Compound; Space group; System; Method; Remark; Result
ordered Hf₀.₅Zr₀.₅O₂; No. 14; -; ML-HSE; -; electronic permittivity 4.24
Mg₂Si₂C₂O₃; No. 164; interstitial Si (Siᵢ) diffusion, ion charge: 2, path: the easiest; ML-r2SCAN on a learned potential's paths; -; migration barrier 1.28 eV
Na2CdSiSe4; Pc; interstitial Si; an ML model of the study of a defect (r2SCAN+rVV10, against HSE06's band edges); further charges may be stable; defect's formation energy in mid-gap, under the growth that favours it 2.73 eV
melt-quenched amorphous (SiO₂)₀.₆₅₈(Y₂O₃)₀.₂₆₆(MgO)₀.₀₇₆; -; -; ML-r²SCAN; a learned potential made the glass; static dielectric constant 10.0